Calculated results with some random noise added

Compound	Symmetry	System	Method	Remark	Result
beta-gallium sesquioxide	C2/m, No. 12	Fe-Hf pair (FeGa–HfGa)	approximate HSE06	-	transition level below conduction band (+1/0) 0.42 eV
4H-SiC	P63mc	Sc on Si's site next to a vacancy of C	approximate HSE06	-	transition level above valence band (-1/-2) 3.09 eV
hafnium(IV) oxide	Pca2_1, No. 29	C-Si pair (CO–SiHf)	approximate HSE06	-	transition level above valence band (+1/-2) 3.9 eV
gallium mononitride	-	S-vacancy pair (SN–VGa)	approximate HSE06	S_N–v_Ga can rearrange into a lower defect	transition level above valence band (+1/0) 1.11 eV
SiO2	P3221	P migration by the interstitial mechanism, α-quartz, charge -1	approximate r²SCAN	-	migration barrier (along [0 0 1]) 1.46 eV
α-aluminum(III) oxide	-	Mg-Zr pair (MgAl–ZrAl)	approximate HSE06	-	transition level below conduction band (0/-1) 1.66 eV
bixbyite diindium trioxide	-	C-vacancy pair (CO–VO)	approximate HSE06	C_O–v_O(+8) may not be converged; the host may rearrange around C_O–v_O(+8); C_O(+6) may not be converged	binding energy (positive if they attract) (C_O(+6) + v_O(+2) → C_O–v_O(+8)) -2.76 eV
quartz-type germanium(IV) oxide	-	F-H pair (F_O–H_i)	approximate HSE06	F_O–H_i(-2) has rearranged away from the named sites; the host may rearrange around F_O–H_i(-2); at or just beyond a band edge in HSE06	transition level above valence band (0/-2) 5.9 eV
monoclinic ZrO2	P21/c	N on O's site next to interstitial F	approximate HSE06	N_O–F_i(+4) can rearrange into a lower defect; the host may rearrange around N_O–F_i(+4); N_O–F_i(+3) can rearrange into a lower defect; the host may rearrange around N_O–F_i(+3); N_O–F_i can rearrange into a lower defect	transition level below conduction band (+4/+3) 3.99 eV
hexagonal boron nitride	-	O-Si pair (ON–SiB)	approximate HSE06	-	transition level above valence band (+2/+1) 2.01 eV
zircon-type hafnium(IV) silicate	-	F-vacancy pair (FO–VHf)	approximate HSE06	-	binding energy (positive if they attract) (F_O(+1) + v_Hf(-2) → F_O–v_Hf(-1)) 2.35 eV
diamond-cubic Ge	Fd-3m	Si on Ge's site next to interstitial H	approximate HSE06	-	binding energy (positive if they attract) (Si_Ge(0) + H_i(-1) → Si_Ge–H_i(-1)) 0.19 eV